Estimates for ideal, clean interfaces

When P21/m Pt6Si5(001) on Fm-3m Cs2PtCl6(111) is calculated with estimated r2SCAN+rVV10 (remark: this method failed a lab check: work of separation), the separation work is 0.7 J/m².
We ran estimated r2SCAN+rVV10 on Nb3Ge(111) deposited on Nb3Sn(111) and found that its separation work is 4.56 J/m².
We ran estimated r2SCAN+rVV10 on TaAs2(20-1) deposited on Lu(10-10) and found that its separation work is 3.21 J/m².
When Fm-3m Ir(110) on Fm-3m MgO(100) is calculated with estimated r2SCAN+rVV10 (remark: this method failed a lab check: work of separation), the separation work is 1.2 J/m².
We ran estimated r2SCAN+rVV10 on YSi(010) deposited on ScAl3(111) and found that its separation work is 1.81 J/m².
We ran estimated r2SCAN+rVV10 on cubic C(110) deposited on CuAlTe2(110) and found that its separation work is 2.14 J/m².
We ran estimated r2SCAN+rVV10 on HfIr3(111) deposited on RbCl(100) (remark: this method failed a lab check: work of separation) and found that its separation work is 0.59 J/m².
We ran estimated r2SCAN+rVV10 on TiN(100) deposited on BaZnF4(010) (remark: this method failed a lab check: work of separation) and found that its separation work is 0.57 J/m².
When MoP(10-10) deposited on NiGe(101) is calculated with estimated r2SCAN+rVV10, the separation work is 2.48 J/m².
When Ti2N(111) deposited on RbDyO2(0001) is calculated with estimated r2SCAN+rVV10 (remark: this method failed a lab check: work of separation), the separation work is 0.46 J/m².
We ran estimated r2SCAN+rVV10 on RbCl(110) deposited on cubic C(111) and found that its separation work is 0.03 J/m².
When CuInTe2(001) deposited on CdAs2O6(10-11) is calculated with estimated r2SCAN+rVV10, the separation work is 0.51 J/m².
We ran estimated r2SCAN+rVV10 on Mo(100) deposited on NbRu(110) and found that its separation work is 5.23 J/m².
When PtCoO2(01-12) deposited on BP(111)A is calculated with estimated r2SCAN+rVV10 (remark: this method failed a lab check: work of separation), the separation work is 2.27 J/m².
We ran estimated r2SCAN+rVV10 on ScSe(100) deposited on NiAs(10-10) and found that its separation work is 1.58 J/m².
When ZrH2(101) deposited on Fe3Si(100) is calculated with estimated r2SCAN+rVV10, the separation work is 3.1 J/m².
When Bi2Se3(0001) deposited on YVO4(100) is calculated with estimated r2SCAN+rVV10, the separation work is 0.29 J/m².
When R3m Sb2TeSe2(0001) on Pca21 HfO2(110) is calculated with estimated r2SCAN+rVV10, the separation work is 0.51 J/m².
We ran estimated r2SCAN+rVV10 on YOF(0001) deposited on CoF2(100) and found that its separation work is 0.65 J/m².
When Cmcm CaTi2O4(021) on P4/mmm TaRu(111) is calculated with estimated r2SCAN+rVV10, the separation work is 3.82 J/m².
We ran estimated r2SCAN+rVV10 on TaP(001) deposited on Fe3Si(100) and found that its separation work is 4.94 J/m².
When Pm-3n Mo3Ge(100) on Fm-3m TbTe(100) is calculated with estimated r2SCAN+rVV10, the separation work is 1.96 J/m².
When SrMg2N2(0001) deposited on BeSe(111)A is calculated with estimated r2SCAN+rVV10, the separation work is 2.15 J/m².
We ran estimated r2SCAN+rVV10 on Pm-3m CoGa(111) on P63/mmc Zr2N2S(0001) (remark: this method failed a lab check: work of separation) and found that its separation work is 2.37 J/m².
We ran estimated r2SCAN+rVV10 on Ti(0001) deposited on Nb2B3(111) and found that its separation work is 4.69 J/m².
When NdCd(100) deposited on NiSb2(010) is calculated with estimated r2SCAN+rVV10, the separation work is 2.72 J/m².
We ran estimated r2SCAN+rVV10 on ErSb(100) deposited on FePt(001) and found that its separation work is 2.67 J/m².
We ran estimated r2SCAN+rVV10 on NbRh3(110) deposited on HfH2(112) and found that its separation work is 3.79 J/m².
We ran estimated r2SCAN+rVV10 on NbAu2(10-10) deposited on SrPd2(110) and found that its separation work is 3.26 J/m².
We ran estimated r2SCAN+rVV10 on Cmcm VB(010) on Fm-3m CrN(100) (remark: this method failed a lab check: work of separation) and found that its separation work is 4.62 J/m².
When TaRu(101) deposited on LaSF(001) is calculated with estimated r2SCAN+rVV10 (remark: this method failed a lab check: work of separation), the separation work is 1.77 J/m².
When P-6m2 NbN(10-10) on I-42d CuGaSe2(101) is calculated with estimated r2SCAN+rVV10 (remark: this method failed a lab check: work of separation), the separation work is 0.89 J/m².